Estimates for ideal, clean interfaces

compound & method & remark & work of separation [J/m²] \\
\hline
cubic NiMnSb(100)/TaN(11$\bar{2}$0) (P$\bar{6}$2m) & surrogate r2SCAN+rVV10 & - & 2.6 \\
cubic AcH$_2$(110)/ζ-Fe2N-type W$_2$C(010) & surrogate r2SCAN+rVV10 & - & 2.16 \\
CrSi2-type TaGe$_2$(10$\bar{1}$0)/hexagonal Ti$_2$GaC(0001) & surrogate r2SCAN+rVV10 & - & 4.04 \\
Fm-3m YH2(110) on Fd-3m LaRh2(111) & surrogate r2SCAN+rVV10 & - & 2 \\
Ta(110) on NbSi2(0001) (C40 structure) & surrogate r2SCAN+rVV10 & this method has passed no lab check, and failed one on pairs that react & 4.97 \\
cubic TiRu(110)/rhombohedral Sb(01$\bar{1}$5) & surrogate r2SCAN+rVV10 & - & 2.39 \\
Fe2P-type Pd$_2$Si(0001)/hexagonal MoC(11$\bar{2}$0) & surrogate r2SCAN+rVV10 & - & 3.46 \\
Pt(111) on N-ended TaN(0001) (tungsten carbide structure) & surrogate r2SCAN+rVV10 & this method has passed no lab check, and failed one on pairs that react & 2.45 \\
hexagonal BN(0001)/trigonal BaMg$_2$Bi$_2$(0001) & surrogate r2SCAN+rVV10 & - & 0.37 \\
tetragonal Pt$_2$Si(100)/rhombohedral Ba$_3$As$_2$O$_8$(0001) & surrogate r2SCAN+rVV10 & this method failed a lab check: work of separation & 0.45 \\
hexagonal Mg(0001)/rhombohedral Ba$_3$Nb$_2$O$_8$(0001) & surrogate r2SCAN+rVV10 & this method failed a lab check: work of separation & 0.48 \\
rhombohedral Zr$_3$O(10$\bar{1}$1)/orthorhombic Pd$_7$Se$_4$(010) & surrogate r2SCAN+rVV10 & - & 3.92 \\
P63/mmc Be(0001) on Pnma NiGe(101) & surrogate r2SCAN+rVV10 & - & 3.13 \\
Im-3m V(110) on Pnma CaMnO3(010) & surrogate r2SCAN+rVV10 & this method failed a lab check: work of separation & 4.81 \\
cubic LuMg(110)/hexagonal ScB$_2$(11$\bar{2}$0) & surrogate r2SCAN+rVV10 & - & 3.99 \\
Cu3Au-type HfIr$_3$(100)/cubic PbSe(100) & surrogate r2SCAN+rVV10 & this method failed a lab check: work of separation & 2.46 \\
Fd-3m LaRu2(100) on Pm-3n Nb3Au(100) & surrogate r2SCAN+rVV10 & - & 4.61 \\
cubic BeS(110)/monoclinic BaBiO$_3$(10$\bar{1}$) & surrogate r2SCAN+rVV10 & - & 1.6 \\
tetragonal W$_2$B(101)/cubic TaC(100) & surrogate r2SCAN+rVV10 & - & 3.68 \\
face-centered cubic Au(111)/monoclinic TaSb$_2$(001) & surrogate r2SCAN+rVV10 & - & 2.6 \\
cubic NbO(100)/orthorhombic Ag$_3$PS$_4$(100) & surrogate r2SCAN+rVV10 & this method failed a lab check: work of separation & 2.46 \\
rhombohedral BaTiO$_3$(11$\bar{2}$0)/emplectite BiCuS$_2$(001) & surrogate r2SCAN+rVV10 & - & 0.47 \\
Ru(0001) in contact with ZnF$_2$(110) & surrogate r2SCAN+rVV10 & this method failed a lab check: a work of adhesion's change between two substrates & 0.93 \\
hexagonal Nb$_5$N$_6$(10$\bar{1}$0)/hexagonal NiSb(10$\bar{1}$0) & surrogate r2SCAN+rVV10 & - & 1.83 \\